Estimates, from a fitted model

Columns: ML-estimated bandgap [electron volts]; ML-estimated thermal conductivity [W/(m K)]
Sm3Ga0.12In0.88S6 | 2.17 1.08
CuInS1.41Se0.59 | 1.32 3.73
Pb0.95Sr0.05WO4 | 4.15 1.56
Fe0.25TlGa0.75O3 | 2.08 3.05
ZnMo4Re2O16 | 1.49 2.55
Mg3VO4F3 | 3.74 3.55
LiRhAs2O7 | 2.51 4.30
Ca4ErAl3O10 | 6.41 2.14
orthorhombic NaFe0.31Sn1.69O4 (No. 62) | 2.59 3.38
Cs2NaTm0.92V0.08Cl6 | 3.68 0.80
Sr0.99Ca0.01MnO3 | 2.46 3.68
GdHS | 2.49 3.69
Bi2O9Pb3Te | 2.51 0.98
Cs1.9Na0.1Hg3Se4 | 2.03 0.303
KSbTe2 | 0.50 0.80
MnBi2TaO7 | 1.76 1.34
BaYAgS3 | 2.61 1.18
BaCr0.5Fe0.5Se3 | 0.32 0.81
Cs2SnI4.01Br1.99 | 1.49 0.378
Na7VN4 | 1.85 2.98
BaLaRbTe3 | 2.47 1.06
Ba2P3F | 1.29 1.41
InMo4S8 | 0.60 4.78
BaNdTlS3 | 2.46 0.88